Estimates, from a fitted model

Recall that the ML-estimated band gap energy of FeMnO2 is 3.5 eV.